{"compound": "diamond(111) contacted by NbSn2", "method": "ML-r2SCAN with HSE06 band edges", "remark": "this method failed a lab check", "electron barrier [eV]": 4.02}
{"compound": "GaN(000-1) contacted by CuAl2", "method": "ML-r2SCAN with HSE06 band edges", "remark": "this method failed a lab check", "electron barrier [eV]": 0.45}
{"compound": "4H-SiC(000-1) contacted by Ir", "method": "ML-r2SCAN with HSE06 band edges", "remark": "this method failed a lab check", "electron barrier [eV]": 1.08}
{"compound": "β-Ga2O3(-201) contacted by ScIr", "method": "ML-r2SCAN with HSE06 band edges", "remark": "this method failed a lab check", "electron barrier [eV]": -0.26}
{"compound": "Mo3S4 on SiGe(001)", "method": "ML-r2SCAN with HSE06 band edges", "remark": "this method failed a lab check", "electron barrier [eV]": 0.61}
{"compound": "ZnO(0001) contacted by Sc3Si5", "method": "ML-r2SCAN with HSE06 band edges", "remark": "this method failed a lab check", "electron barrier [eV]": -0.60}
{"compound": "diamond(001) contacted by CoGa3", "method": "ML-r2SCAN with HSE06 band edges", "remark": "this method failed a lab check", "electron barrier [eV]": 4.56}
{"compound": "Ni3Sn4 on AlGaN2(0001)", "method": "ML-r2SCAN with HSE06 band edges", "remark": "this method failed a lab check", "electron barrier [eV]": 1.71}
{"compound": "F-terminated diamond(001) contacted by TiSi2", "method": "ML-r2SCAN with HSE06 band edges", "remark": "this method failed a lab check", "electron barrier [eV]": 0.77}
{"compound": "TiRe on GaN(000-1)", "method": "ML-r2SCAN with HSE06 band edges", "remark": "this method failed a lab check", "electron barrier [eV]": 0.89}
{"compound": "Be5Au on β-Ga2O3(100)", "method": "ML-r2SCAN with HSE06 band edges", "remark": "this method failed a lab check", "electron barrier [eV]": -0.13}
{"compound": "Si(001) contacted by Au2Bi", "method": "ML-r2SCAN with HSE06 band edges", "remark": "this method failed a lab check", "electron barrier [eV]": 0.64}
{"compound": "NbPt2 on c-BN(001)", "method": "ML-r2SCAN with HSE06 band edges", "remark": "this method failed a lab check", "electron barrier [eV]": 3.45}
{"compound": "BAs(001) contacted by Ti2Pd3", "method": "ML-r2SCAN with HSE06 band edges", "remark": "this method failed a lab check", "electron barrier [eV]": 1.23}
{"compound": "O-terminated diamond(001) contacted by C49-TiSi2", "method": "ML-r2SCAN with HSE06 band edges", "remark": "this method failed a lab check", "electron barrier [eV]": 3.09}
{"compound": "TiSb2 on InAs(001)", "method": "ML-r2SCAN with HSE06 band edges", "remark": "this method failed a lab check", "electron barrier [eV]": -0.44}